Estimates for ideal, clean interfaces

estimated r2SCAN+rVV10 run on Au (100)/CaCl2 (010) junction (remark: this method failed a lab check: work of separation) finished: work of separation = 0.45 J m-2
estimated r2SCAN+rVV10 run on Zr3Te (100)/SrNbO3 (010) junction finished: work of separation = 2.66 J m-2
estimated r2SCAN+rVV10 run on TmTl (110)/AgAlTe2 (110) junction (remark: this method failed a lab check: work of separation) finished: work of separation = 1.23 J m-2
estimated r2SCAN+rVV10 run on tetragonal ZrO2 (100)/ZnTiO3 (10-14) junction finished: work of separation = 1.97 J m-2
estimated r2SCAN+rVV10 run on MoN (10-10)/Ba2MgWO6 (100) junction (remark: this method failed a lab check: work of separation) finished: work of separation = 2.17 J m-2
estimated r2SCAN+rVV10 run on Pa-3 RuTe2(111) on P63mc BeO(10-10) finished: work of separation = 0.37 J m-2
estimated r2SCAN+rVV10 run on PrMg (100)/ThTe (111) junction finished: work of separation = 1.71 J m-2
estimated r2SCAN+rVV10 run on Li(110) on TiAl-ended Ti3AlC(111) (antiperovskite structure) (remark: this method has passed no lab check, and failed one on pairs that react) finished: work of separation = 1.83 J m-2
estimated r2SCAN+rVV10 run on Fm-3m RbH(110) on I-42d CuGaS2(110) finished: work of separation = 0.61 J m-2
estimated r2SCAN+rVV10 run on NiSi3P4 (102)/AlF3 (01-12) junction finished: work of separation = 0.54 J m-2
estimated r2SCAN+rVV10 run on Pm-3m ScPt3(110) on Pm-3m BaSnO3(100) (remark: this method failed a lab check: work of separation) finished: work of separation = 2.36 J m-2
estimated r2SCAN+rVV10 run on In (110)/MnSe (100) junction (remark: this method failed a lab check: work of separation) finished: work of separation = 0.67 J m-2